Estimated by a model fitted to DFT

Q: What does ML-HSE06 give for Se on O's site next to Y on Al's site in α-Al2O3 (R-3c)?
A: The binding energy of the +2 complex is 0.75 eV.